Machine-learning estimates, not calculations

R-3c Al2O3(01-12) on I4/mmm BaO2(110) by ML-estimated r2SCAN+rVV10 => work of separation 1.12 J/m²
Re(0001)/SiC(10−10) (4H structure) stack by ML-estimated r2SCAN+rVV10 (remark: this method failed its lab check) => work of separation 3.62 J/m²
Pnma NiSi(001)/Fm-3m KBr(100) interface by ML-estimated r2SCAN+rVV10 (remark: this method failed a lab check: work of separation) => work of separation 0.42 J/m²
I4/mcm SrS2(100)/P63/mmc WSe2(0001) interface by ML-estimated r2SCAN+rVV10 => work of separation 0.37 J/m²
Os(0001)/B-ended AlB2(0001) (aluminium diboride structure) stack by ML-estimated r2SCAN+rVV10 (remark: this method has passed no lab check, and failed one on pairs that react) => work of separation 3.97 J/m²
Pm-3m ScAl3(110)/R-3m RbTmS2(0001) interface by ML-estimated r2SCAN+rVV10 (remark: this method failed a lab check: work of separation) => work of separation 0.28 J/m²
P42/mnm CoGa3(001) on Fm-3m NdSb(100) by ML-estimated r2SCAN+rVV10 => work of separation 1.87 J/m²
I4/mmm WSi2(110)/P6/mmm ScB2(10-11) interface by ML-estimated r2SCAN+rVV10 => work of separation 3.51 J/m²
Fm-3m Cu(110)/P63/mmc LaSeF(0001) interface by ML-estimated r2SCAN+rVV10 (remark: this method failed a lab check: work of separation) => work of separation 1.02 J/m²
P63/mmc WSe2(0001) on F-43m GaSb(111)B by ML-estimated r2SCAN+rVV10 => work of separation 0.29 J/m²
P4/mbm Mo3B2(201)/P6222 CrSi2(10-10) interface by ML-estimated r2SCAN+rVV10 (remark: this method failed a lab check: work of separation) => work of separation 4.46 J/m²
CuPd(110)/TiO2(101) (rutile structure) stack by ML-estimated r2SCAN+rVV10 (remark: this method failed a lab check: a work of adhesion's change between two substrates) => work of separation 1.13 J/m²
I4/mmm NbPd3(101)/P4/nmm Ta2Se(001) interface by ML-estimated r2SCAN+rVV10 => work of separation 1.87 J/m²
P63/mmc Re(10-10)/P6422 TaSi2(10-11) interface by ML-estimated r2SCAN+rVV10 => work of separation 5.06 J/m²
Fm-3m BaF2(110)/I-42d CuAlS2(110) interface by ML-estimated r2SCAN+rVV10 => work of separation 0.35 J/m²
Fm-3m VH2(111)/Pm-3m LaB6(111) interface by ML-estimated r2SCAN+rVV10 => work of separation 2.46 J/m²
R-3c GaF3(10-14)/Pnma P2O5(100) interface by ML-estimated r2SCAN+rVV10 => work of separation 0.56 J/m²
P-4m2 InGaAs2(100) [zincblende (110)]/P42/mmc PtS(101) interface by ML-estimated r2SCAN+rVV10 => work of separation 1.17 J/m²
Pm-3m TmAu(100)/P21/c LaVO4(001) interface by ML-estimated r2SCAN+rVV10 (remark: this method failed a lab check: work of separation) => work of separation 2.14 J/m²
P-6m2 MoC(11-20) on Fm-3m MgO(100) by ML-estimated r2SCAN+rVV10 (remark: this method failed a lab check: work of separation) => work of separation 1.39 J/m²
R-3m Sr2NI(0001)/P4/mmm K2PdCl4(100) interface by ML-estimated r2SCAN+rVV10 => work of separation 0.13 J/m²
Cmcm ZrTe5(010)/P63/m LaBr3(10-10) interface by ML-estimated r2SCAN+rVV10 (remark: this method failed a lab check: work of separation) => work of separation 0.21 J/m²
Pnnm Pd2B(101)/Fddd Ag2SO4(001) interface by ML-estimated r2SCAN+rVV10 (remark: this method failed a lab check: work of separation) => work of separation 1.19 J/m²
P63/mmc Cr2AlC(0001) on P42/mnm RuO2(100) by ML-estimated r2SCAN+rVV10 => work of separation 4.4 J/m²
P63/mmc Tl(0001) on Fm-3m VH2(110) by ML-estimated r2SCAN+rVV10 => work of separation 1.23 J/m²
P-3m1 CaCd2Sb2(0001)/I-42d CuInS2(110) interface by ML-estimated r2SCAN+rVV10 => work of separation 0.69 J/m²
Cmcm ZrSi(111)/P-3m1 SrZn2As2(10-11) interface by ML-estimated r2SCAN+rVV10 (remark: this method failed a lab check: work of separation) => work of separation 0.98 J/m²
P-421c Pd4S(100)/Pnnm CuSe2(010) interface by ML-estimated r2SCAN+rVV10 => work of separation 1.94 J/m²
Pnma SrHfO3(101)/Pm-3m CsCl(100) interface by ML-estimated r2SCAN+rVV10 => work of separation 0.69 J/m²
Sn(100)/Li2O(110) (antifluorite structure) stack by ML-estimated r2SCAN+rVV10 (remark: this method failed a lab check: a work of adhesion's change between two substrates) => work of separation 0.68 J/m²
P-1 Mg2V2O7(001)/P-4m2 AlInP2(100) [zincblende (110)] interface by ML-estimated r2SCAN+rVV10 => work of separation 0.93 J/m²
Pm-3m FeRh(110)/Fm-3m ScB12(110) interface by ML-estimated r2SCAN+rVV10 => work of separation 4.54 J/m²